Surrogate-model predictions

HfO2 (space group Pca21), Ag on Hf's site next to Li on Hf's site; surrogate HSE06; association energy for E_F = E_v + E_g/2 (energy released on pairing) -1.09 eV
C (space group Fd-3m), Bi–Sn defect pair (Bi(C)–Sn(C)); surrogate HSE06 (remark: shallow levels aren't counted); acceptor ionization energy (0/−) 3.31 eV